Neural-network predictions for known or invented materials (not calculations)

Task: estimate the ML-r2SCAN+rVV10 with HSE06 band edges result for ML WSe₂ in contact with Cu(110) (remark: this method failed a lab check).
Answer: barrier height ΦBn 0.63 eV

Q: What does ML-r²SCAN give for BaHf4O9 (P321)?
A: The lattice contribution to the thermal conductivity at room temperature (directional average, single isotope per element, r2SCAN + BTE) is 3.3 W/m-K.

Q: What does ML-HSEsol give for ZnAl2GeN4 (I-42m)?
A: The static k value is 8.7.

Task: estimate the ML-r²SCAN result for the (010) surface plane of SrTe₂O₇ (P2₁2₁2₁).
Answer: surface energy σ 0.74 J/m^2

Q: What does ML-r²SCAN give for Sc5Ru4Ge (P4/mmm) (remark: without LO-TO splitting)?
A: The highest-frequency Γ mode without LO–TO splitting is 285 cm-1.

Task: estimate the ML-r2SCAN with HSE06's shift result for amorphous Ge17Se33Te50 (remark: a learned potential made the glass; this method failed a lab check).
Answer: estimated Tauc gap 0.89 eV

Q: What does ML-r2SCAN+rVV10 with HSE06 band edges give for Fm-3m RbF(100) on Amm2 BaTiO3(100)?
A: The Ev(RbF) - Ev(BaTiO₃) is -2.50 eV.

Q: What does ML-r²SCAN give for Mg₈Ni₂GePb (Pm)?
A: The bulk modulus is 54 GPa.

Q: What does ML-r2SCAN+rVV10 give for ML α-In₂Se₃ (octahedral In down) in contact with Ir(111)?
A: The ideal work of separation (unrelaxed) is 1.65 J/m^2.

Q: What does ML-r2SCAN+rVV10 give for Al(111) bonded to polar orthorhombic hafnia-structured ZrO₂(110) (remark: this method failed a lab check)?
A: The work of separation W_sep is 1.45 J/m^2.

Q: What does ML-r²SCAN give for the Nb_Ta + Ta_Nb antisite pair in Na₈TaNb₇O₂₄ (R3) (charge: 0)?
A: The formation energy of a close antisite pair is -0.06 eV.

Q: What does ML-r2SCAN+rVV10 with HSE06 band edges give for Fd-3m MgSc2S4(100) on P6322 BaAl2O4(0001)?
A: The Ev(MgSc₂S₄) - Ev(BaAl₂O₄) is 1.59 eV.